Predictions of a model fitted to DFT for known or invented materials (not simulated directly).

- K2AmF6 (P42/mnm, no. 136): ML-r²SCAN estimated band gap with spin-orbit coupling 0.90 eV
- Lu2MgAl4Se4S6 (P-3m1, no. 164): ML-HSE06+D3 estimated band gap with spin-orbit coupling 2.60 eV
- Ba2CoSn6 (P-3m1, no. 164): ML-r²SCAN estimated band gap with spin-orbit coupling 0.00 eV
- Ag2HfTeS2 (Cmc21, no. 36): ML-HSE06+D3 estimated band gap with spin-orbit coupling 1.81 eV
- Zn2IrAg2 (I4/mmm): ML-r²SCAN estimated band gap with spin-orbit coupling 0.00 eV
- Bi4InTe3 (I4/mmm, no. 139): ML-r2SCAN+rVV10 estimated band gap with spin-orbit coupling 0.00 eV
- Mg3Sn2 (P-3m1, no. 164): ML-r²SCAN estimated band gap with spin-orbit coupling 0.00 eV
- TiTa2Te4Se2 (R3m, no. 160): ML-r2SCAN+rVV10 estimated band gap with spin-orbit coupling 0.00 eV
- Fe4Cu4As3PSe8 (I-4m2): ML-HSE06 estimated band gap with spin-orbit coupling 0.44 eV
- U2S3As (C2/m, no. 12): ML-HSE06 estimated band gap with spin-orbit coupling 0.80 eV
- Na6Sr3MgZn2Sb2P4 (Pmm2): ML-r2SCAN+rVV10 estimated band gap with spin-orbit coupling 0.70 eV
- TiNiSnGeO7 (P-4m2, no. 115): ML-r2SCAN+U estimated band gap with spin-orbit coupling 2.58 eV